Estimated by a model fitted to DFT

- diamond-cubic Ge [Fd-3m], Ru on Ge's site next to a vacancy of Ge: ML-HSE06 binding energy of the complex for neutral pair from neutral constituents (positive means attraction) 2.44 eV
- wurtzite aluminium nitride, complex formed by Mn in an interstitial position and a Cl-for-N substitution: ML-HSE06 binding energy of the complex for Fermi level at the valence band maximum (positive means attraction) -2.84 eV